Surrogate-model predictions

Crystal  Space group  Case  Functional  Remark  Result
hafnon (HfSiO4)  -  La_Hf-Se_O complex  ML-estimated HSE06  shallow levels aren't counted  transition level for +4/+3 relative to the VBM 0.07 eV
quartz-type GeO2  -  titanium at a germanium site beside fluorine in place of one oxygen atom  surrogate HSE06  shallow levels aren't counted  energy of the +1/-1 transition above the valence band top 4.29 eV
monoclinic HfO2  -  I on O's site next to interstitial Li  ML-HSE06  shallow levels aren't counted  +4/+2 level relative to the VBM 0.97 eV
diamond cubic Si  -  lithium atom at an interstitial site beside bismuth in place of one silicon atom  ML-estimated HSE06  shallow levels aren't counted  +1/0 charge-state transition energy above the VBM 0.94 eV
wurtzite AlN  -  H_i interstitial beside a Fe_Al substitution  ML-HSE06  shallow levels aren't counted  -1/-2 level relative to the VBM 4.19 eV
rock-salt MgO  -  V_O-Be_i complex  ML-estimated HSE06  shallow levels aren't counted  thermodynamic charge transition level (+2/0) from the valence band 5.8 eV
HfZrO4  Pc  As substituting for Hf in the first coordination shell of the Sc_Zr substitutional defect, an ordered alloy  estimated HSE06  shallow levels aren't counted  -2/-4 level, VBM-referenced 4.93 eV
germanium  -  nearest-neighbour pair of As at a site normally held by Ge and interstitial Cr  estimated HSE06  shallow levels aren't counted  E(+1/0) − E_VBM 0.72 eV
diamond  -  Ru_C substitutional defect adjacent to As occupying one C site  estimated HSE06  shallow levels aren't counted  0/-1 charge-state transition energy above the VBM 3.81 eV
α-quartz SiO2  -  complex of P in place of one Si atom and interstitial Na  ML-estimated HSE06  shallow levels aren't counted  ε(0/-2) − E_V 7.5 eV
hexagonal La2O3  -  Re on La's site next to Zn on La's site  surrogate HSE06  shallow levels aren't counted  transition level above valence band (0/-1) 3.91 eV
h-BN  -  Li on B's site next to N on B's site  ML-predicted HSE06  shallow levels aren't counted  location of ε(+2/+1) above the valence band edge 0.22 eV
zinc-blende SiC  -  Hf on C's site next to S on Si's site  estimated HSE06  shallow levels aren't counted  (+3/+2) level measured from the valence band maximum 0.14 eV
θ-Al2O3  -  complex of a Cl_O substitution and a Zr_Al substitution  estimated HSE06  shallow levels aren't counted  ε(+1/0) above the valence band maximum 4.94 eV
bixbyite In2O3  Ia-3  Al on In's site next to P on O's site  ML-HSE06  shallow levels aren't counted  +1/-1 level relative to the VBM 2.36 eV
β-Ga2O3  -  nearest-neighbor pair of a zinc atom occupying a gallium site and germanium on the gallium site  ML-HSE06  shallow levels aren't counted  location of ε(+2/+1) above the valence band edge 0.33 eV
cubic GaP  -  nearest-neighbour pair of O occupying one P site and a single Be atom replacing Ga  ML-HSE06  shallow levels aren't counted  thermodynamic 0/-2 level above the valence band 1.87 eV
monoclinic ZrO2  -  Si occupying one Zr site next to one Mo atom in place of a host Zr atom  ML-HSE06  shallow levels aren't counted  transition level above valence band (0/-1) 4.5 eV
bulk 2H-MoS2  -  Be on the Mo site paired with O at a S site  ML-predicted HSE06  shallow levels aren't counted  E(-2/-3) − E_VBM 1.12 eV
wurtzite ZnO  P63mc  Hf on Zn's site next to P on Zn's site  ML-estimated HSE06  shallow levels aren't counted  energy of the +5/+3 transition above the valence band top 1.03 eV
cubic Sc2O3  -  missing scandium atom beside a W_Sc substitution  surrogate HSE06  shallow levels aren't counted  transition level above valence band (-2/-3) 5.47 eV
zinc-blende SiGe  F-43m  S_Si substitution paired with a Co interstitial, an ordered alloy  surrogate HSE06  shallow levels aren't counted  thermodynamic charge transition level (+1/0) from the valence band 0.9 eV
fluorite CaF2  -  Mn-on-Ca substitution and the F monovacancy side by side  ML-predicted HSE06  shallow levels aren't counted  energy of the +1/0 transition above the valence band top 6.25 eV
2H-WS2  P63/mmc  C_W-Mg_W complex  surrogate HSE06  shallow levels aren't counted  -1/-2 charge-state transition energy above the VBM 0.66 eV